AgSSbTe in C2/m | ML-r2SCANh | formation energy per atom -0.16 eV/atom
FeIKO6 in P312, (10-11) slab | ML-r²SCAN | E_ad of H using r²SCAN -2.02 eV
GeTiV in P4/nmm, (001) slab | ML-r²SCAN | work function φ 3.08 eV
PtTeZn in P21/c | ML-r2SCAN+rVV10 | predicted energy gap 0.00 eV
InAlAs2/a-Al0.7Zr0.3O1.65 interface | ML-r2SCAN with hybrid band edges (remark: a learned potential made the glass; this method failed a lab check) | ΔE_c (Al0.7Zr0.3O1.65 relative to InAlAs2) 1.88 eV
amorphous Si50Ta30Mg20 oxynitride with 33% N | ML-r²SCAN (remark: a learned potential made the glass) | formation energy per atom (ΔE_f) -2.24 eV/atom
Pb(111) in contact with RuO2(101) (rutile structure) | ML-r2SCAN+rVV10 (remark: this method failed a lab check) | W_sep 1.19 J m-2
bilayer MgSbSe3 | ML-r2SCAN+rVV10 (remark: this method failed a lab check) | work of separation W_sep 0.292 J m-2
Mg2NF(001) deposited on Ca3WO6(001), fit 3 | ML-r2SCAN+rVV10 with HSE06 band edges | ΔE_v (Mg2NF relative to Ca3WO6) 1.97 eV
InxAl1−xP (x = 0.8125)/In0.4375Al0.125Ga0.4375As interface (substrate: InP(110)) | ML-HSE06 with spin–orbit coupling (remark: this method failed a lab check) | ΔE_c (In0.4375Al0.125Ga0.4375As relative to In0.8125Al0.1875P) -0.34 eV
β-Al0.25In0.5Ga1.25O3/β-AlIn0.5Ga0.5O3 on β-Al1.25In0.5Ga0.25O3(−201) | an ML model of a dielectric-dependent hybrid with spin–orbit coupling (remark: this method failed a lab check) | ΔE_v (β-Al0.25In0.5Ga1.25O3 relative to β-AlIn0.5Ga0.5O3) 0.16 eV
CaAg5Rh in Pnma, (301) surface | ML-r²SCAN | work function φ 3.92 eV
non-crystalline Te0.5S0.24As0.2Se0.06 | ML-r2SCAN with HSE06's shift (remark: a learned potential made the glass; this method failed a lab check) | predicted Tauc gap 0.78 eV
GeSi15F64 in P-43m, (311) surface | ML-r²SCAN | ionization potential (IP) 10.06 eV
non-crystalline GaYOx (Ga:Y = 76:24) | ML-r2SCAN+rVV10 (remark: a learned potential made the glass) | formation energy per atom (E_form) -2.45 eV/atom
Ba4Mg(CO2)4F2 in P21/c, (001) surface, from the bulk band edges | ML-HSE06 | ionization potential (IP) 5.37 eV